Estimated by a model fitted to DFT

{"formula": "film of marcasite-type CuSe2(001) on trigonal Ta2C(10-10)", "xc": "ML-predicted r2SCAN+rVV10", "work of separation W_sep [J m-2]": 4.4}
{"formula": "Ce(111) on ZrN(001) (rock salt structure)", "xc": "ML-predicted r2SCAN+rVV10", "remark": "this method has passed no lab check, and failed one on pairs that react", "work of separation W_sep [J m-2]": 2.39}
{"formula": "film of hexagonal Sc5Ge3(10-11) on orthorhombic Ag2BaSnS4(001)", "xc": "ML-predicted r2SCAN+rVV10", "remark": "this method failed a lab check: work of separation", "work of separation W_sep [J m-2]": 1.83}
{"formula": "film of rutile RuO2(101) on cubic LaRh2(110)", "xc": "ML-predicted r2SCAN+rVV10", "work of separation W_sep [J m-2]": 3.04}
{"formula": "film of D022 NbGa3(112) on tetragonal WO3(001)", "xc": "ML-predicted r2SCAN+rVV10", "remark": "this method failed a lab check: work of separation", "work of separation W_sep [J m-2]": 1.31}
{"formula": "film of orthorhombic ScGe2(010) on bcc K(110)", "xc": "ML-predicted r2SCAN+rVV10", "work of separation W_sep [J m-2]": 1.12}
{"formula": "film of SiC(110) [F-43m] on cubic BeSe(110)", "xc": "ML-predicted r2SCAN+rVV10", "work of separation W_sep [J m-2]": 1.64}
{"formula": "film of C15 MgCu2(110) on orthorhombic ScAlN2(110) [wurtzite (10-10)]", "xc": "ML-predicted r2SCAN+rVV10", "remark": "this method failed a lab check: work of separation", "work of separation W_sep [J m-2]": 2.05}
{"formula": "film of cubic IrP3(100) on rhombohedral CuAlO2(01-12)", "xc": "ML-predicted r2SCAN+rVV10", "work of separation W_sep [J m-2]": 0.62}
{"formula": "film of cubic Pd3Sn(100) on rock-salt ThP(100)", "xc": "ML-predicted r2SCAN+rVV10", "work of separation W_sep [J m-2]": 3.14}
{"formula": "film of hexagonal Hf(10-10) on trigonal PtS2(0001)", "xc": "ML-predicted r2SCAN+rVV10", "remark": "this method failed a lab check: work of separation", "work of separation W_sep [J m-2]": 3.53}
{"formula": "film of orthorhombic Rh2S3(100) on hexagonal YCuO2(11-22)", "xc": "ML-predicted r2SCAN+rVV10", "work of separation W_sep [J m-2]": 1.54}
{"formula": "film of tetragonal SrGa4(103) on cubic HoTe(100)", "xc": "ML-predicted r2SCAN+rVV10", "work of separation W_sep [J m-2]": 1.17}
{"formula": "film of α-ThSiO4(110) on zircon-type YVO4(110)", "xc": "ML-predicted r2SCAN+rVV10", "work of separation W_sep [J m-2]": 1.41}
{"formula": "R-3m LiPb(11-20) on P-3m1 La2O2Se(0001)", "xc": "ML-predicted r2SCAN+rVV10", "remark": "this method failed a lab check: work of separation", "work of separation W_sep [J m-2]": 0.79}
{"formula": "film of cubic Nb3Pt(110) on rhombohedral RbHoO2(10-14)", "xc": "ML-predicted r2SCAN+rVV10", "remark": "this method failed a lab check: work of separation", "work of separation W_sep [J m-2]": 1.77}
{"formula": "film of fcc Pt(111) on Td-WTe2(001)", "xc": "ML-predicted r2SCAN+rVV10", "work of separation W_sep [J m-2]": 1.41}
{"formula": "Fm-3m Al(100) on R-3 Pd20Te7(11-20)", "xc": "ML-predicted r2SCAN+rVV10", "work of separation W_sep [J m-2]": 3.17}
{"formula": "film of NaCl-type LiH(100) on tetragonal FeGa3(001)", "xc": "ML-predicted r2SCAN+rVV10", "work of separation W_sep [J m-2]": 0.67}
{"formula": "film of cubic ScB12(110) on cubic LuS(100)", "xc": "ML-predicted r2SCAN+rVV10", "work of separation W_sep [J m-2]": 2.69}
{"formula": "film of hexagonal Ru(10-10) on monoclinic NbSb2(20-1)", "xc": "ML-predicted r2SCAN+rVV10", "work of separation W_sep [J m-2]": 3.23}
{"formula": "film of hexagonal MoC(10-10) on orthorhombic Sr3Sn2O7(100)", "xc": "ML-predicted r2SCAN+rVV10", "remark": "this method failed a lab check: work of separation", "work of separation W_sep [J m-2]": 0.68}
{"formula": "I4/mcm Fe2B(001) on P21/m NbSe3(001)", "xc": "ML-predicted r2SCAN+rVV10", "work of separation W_sep [J m-2]": 2.18}
{"formula": "film of cubic Ti2C(110) on cubic TiCoSb(110)", "xc": "ML-predicted r2SCAN+rVV10", "remark": "this method failed a lab check: work of separation", "work of separation W_sep [J m-2]": 3.08}
{"formula": "film of cubic BaMoO3(111) on α-Al(100)", "xc": "ML-predicted r2SCAN+rVV10", "work of separation W_sep [J m-2]": 2.65}
{"formula": "Ag(001) in contact with polar orthorhombic hafnia-structured ZrO2(210)", "xc": "ML-predicted r2SCAN+rVV10", "remark": "this method failed a lab check: a work of adhesion's change between two substrates", "work of separation W_sep [J m-2]": 0.85}
{"formula": "film of cubic KBr(100) on cubic AlP(110)", "xc": "ML-predicted r2SCAN+rVV10", "work of separation W_sep [J m-2]": 0.28}
{"formula": "film of cubic HfC(100) on hexagonal AlN(11-20)", "xc": "ML-predicted r2SCAN+rVV10", "remark": "this method failed a lab check: work of separation", "work of separation W_sep [J m-2]": 1.31}
{"formula": "film of tetragonal Ba4As2O(001) on hexagonal AlN(10-10)", "xc": "ML-predicted r2SCAN+rVV10", "work of separation W_sep [J m-2]": 1.6}
{"formula": "film of hexagonal Nb2GaC(0001) on CsCl-type NdHg(111)", "xc": "ML-predicted r2SCAN+rVV10", "work of separation W_sep [J m-2]": 3.03}
{"formula": "film of hexagonal TiB2(10-12) on cubic LaSn3(100)", "xc": "ML-predicted r2SCAN+rVV10", "work of separation W_sep [J m-2]": 2.47}
{"formula": "film of orthorhombic ZrSi(010) on β-K2SO4(001)", "xc": "ML-predicted r2SCAN+rVV10", "remark": "this method failed a lab check: work of separation", "work of separation W_sep [J m-2]": 0.37}